Surrogate-model predictions

formula, symmetry, system, method, remark, result
LaAlO3, R-3c, "+5 state of the interstitial As atom, rhombohedral", surrogate r2SCAN, -, energy barrier for diffusion (excluding formation) 2.79 eV
tetragonal SrTiO3, I4/mcm, rhenium in place of one titanium atom beside sodium substituting for strontium, estimated HSE06, -, binding energy (positive if they attract) (Na_Sr(-1) + Re_Ti(+2) → Na_Sr–Re_Ti(+1)) 0.09 eV
wurtzite GaN, -, In substituting for Ga directly beside Sr on the Ga sublattice, estimated HSE06, -, Fermi-level-dependent binding energy at the valence band's top 0.01 eV
monoclinic ZrO2, P21/c, Ga_Zr-In_Zr complex, estimated HSE06, -, "energy lowering upon pairing, Ga_Zr(+1) + In_Zr(0) → Ga_Zr–In_Zr(+1) 1.3 eV"
diamond-cubic Ge, -, Ga on Ge's site next to Mg on Ge's site, estimated HSE06, -, binding energy (positive if they attract) (Ga_Ge(-1) + Mg_Ge(-2) + 2 h⁺ → Ga_Ge–Mg_Ge(-1)) -0.09 eV
HfO2, Pca21, Be_Hf-C_Hf complex, surrogate HSE06, -, binding energy for Be_Hf(-2) + C_Hf(-4) → Be_Hf–C_Hf(-6) -0.39 eV
θ-Al2O3, -, extra Cl atom between lattice sites and substitutional Sr on the Al site on neighbouring sites, ML-estimated HSE06, -, energy released by the reaction Sr_Al(+1) + Cl_i(+1) → Sr_Al–Cl_i(+2) 0.6 eV
diamond cubic Si, Fd-3m, nearest-neighbor pair of a Li_i interstitial and substitutional P on the Si sublattice, ML-HSE06, -, energy released by the reaction P_Si(+1) + Li_i(+1) + 2 e⁻ → P_Si–Li_i(0) -0.01 eV
bixbyite In2O3, Ia-3, "Sn_In substitution next to an extra, interstitial iron atom", surrogate HSE06, -, binding energy (positive if they attract) (Fermi level at the host's own trapped hole's level) -1.49 eV
fluorite CaF2, -, substitutional N on the F site directly beside a vacancy left by a missing F atom, ML-HSE06, shallow levels aren't counted, energy of the -1/-2 transition above the valence band top 9.25 eV
bixbyite Y2O3, -, calcium on the yttrium site next to strontium in place of one yttrium atom, estimated HSE06, -, "complex binding energy, Ca_Y(0) + Sr_Y(0) → Ca_Y–Sr_Y(0) 0.67 eV"
"Hf0.5Zr0.5O2 in hafnia's polar orthorhombic form, with Hf and Zr in alternate (001) planes", -, Sr on Hf's site next to W on Zr's site, ML-estimated HSE06, -, binding energy (positive if they attract) (Sr_Hf(0) + W_Zr(+2) → Sr_Hf–W_Zr(+2)) 0.39 eV
rutile SnO2, -, "Ag substituting for Sn next to an extra, interstitial Li atom", surrogate HSE06, shallow levels aren't counted, location of ε(0/-1) above the valence band edge 1.02 eV
hexagonal La2O3, P-3m1, C_La-C_La complex, ML-estimated HSE06, -, binding energy of the complex formed via C_La(+2) + C_La(+2) → C_La–C_La(+4) 1.23 eV
α-quartz SiO2, P3221, interstitial Na atom paired with the V_O defect at nearest-neighbour distance, ML-predicted HSE06, shallow levels aren't counted, transition level for 0/-1 relative to the VBM 6.55 eV
zinc-blende GaSb, -, first-neighbour pair formed by the Se_Sb substitutional defect and one Sb atom in place of a host Ga atom, ML-predicted HSE06, -, Fermi-level-dependent binding energy at mid-gap 0.45 eV